Estimates, from a fitted model

# ML-estimated Vickers hardness [HV]; ML-estimated average volume per atom [Å³]
BaLiS3Sm 267 24.3
Bi1.37Sb0.5225Se0.0275Pt 471 24.4
CuLi2O12P4 621 11.66
Cu3Te2 120 19.88
Be2CaH16K2N8 277 10.08
In6IrO11 979 12.10
Ba0.012Mg0.027Fe0.6Ni0.962Pt2.399 311 13.90
GeRh3 509 13.79
AlMn4 630 13.01
NOs2Ta4 1292 14.68
BaMgO6Si2 727 13.14
Fe2.15Ir4.9Ti0.1B2 880 12.04
Hf2In 408 21.8
TaW 433 16.76
Nd5Fe2Sb6 322 27.4
H8Na2Pb2Ru 128 13.16
FeCuGe (P63mc) 428 12.95
Er2MgSi2 667 20.9
CGe2Se 493 19.92
Re2Sn 685 16.68
TaNbWIn (Im-3m) 438 17.92
AsNaS3Zn 140 22.6
AsNiTe 604 18.66
Zn0.62Fe0.38S 251 19.22
Al2O 769 12.81
Pd0.4Al0.4C0.14Cr0.06 662 13.55
BiSZn 135 24.8
BaGeIn2Se6 320 28.4
B12Ti 3344 7.54
Ba2Te6VY 189 32.7
Ti0.12Zr0.88B2 2296 10.06
As2PtTa 505 17.03